Estimated by a model fitted to DFT

Q: What does ML-hybrid DFT (HSE06) give for the La–Be complex (La_Hf–Be_Hf) in baddeleyite-type HfO₂?
A: The binding energy (positive if they attract) (Fermi level at mid-gap) is 0.28 eV.

Q: What does surrogate hybrid DFT (HSE06) give for Zn on Zr's site next to interstitial O in HfZrO4 [Pc] (an ordered alloy)?
A: The binding energy (positive if they attract) (Zn_Zr(-2) + O_i(-2) → Zn_Zr–O_i(-4)) is -0.07 eV.